Provenance: each value below was estimated by a machine-learned model emulating the named method, and none was calculated or measured. Some random noise has been added.

At the ML-predicted HSE06 level, the binding energy (energy released when two neutral defects form a neutral pair) for interstitial H as a nearest neighbour of a single Li interstitial in bixbyite Y2O3 is 0.9 eV.
For the nearest-neighbour pair of Ru occupying one In site and a single Ag atom replacing In in InP, the ML-predicted HSE06 pair stabilization energy (energy saved by combining two neutral defects into a neutral complex) is 0.1 eV.
According to ML-predicted HSE06, the defect-pair binding energy (all species neutral, positive for attraction) for the first-neighbour pair formed by Re on the Al sublattice and Zn at an interstitial site in Al2O3 (R-3c) equals 1.97 eV.
For the binding energy (energy released when two neutral defects form a neutral pair) of hexagonal La2O3 with the Sc_i defect sitting right next to the La vacancy, ML-predicted HSE06 yields 8.33 eV.
The ML-predicted HSE06 result for the pairwise binding energy of one Sr atom in place of a host C atom and the Y_C substitutional defect on neighbouring sites in diamond (remark: all defects neutral) is 2.82 eV.
Applied to a complex of a single Zr atom replacing Si and a single B interstitial at nearest-neighbour separation in 4H-SiC, ML-predicted HSE06 gives the association energy (energy released on pairing, with all species neutral) as 1.1 eV.
In ML-predicted HSE06, the pair binding energy associated with a complex of Se substituting for O and the Ag_i defect at nearest-neighbour separation in quartz-type GeO2 (remark: all defects neutral) is about -0.3 eV.
This section concerns the Ag_i defect immediately neighbouring one F atom in an interstitial position in LaAlO3, whose pair dissociation energy (energy needed to split the neutral pair into isolated neutral defects) in ML-predicted HSE06 is about 4.0 eV.
The value we adopt for the ML-predicted HSE06 binding energy of W occupying one Zn site adjacent to Sr substituting for Ga in InGaZnO4 (P2/m) (remark: all defects neutral) is 4.4 eV.
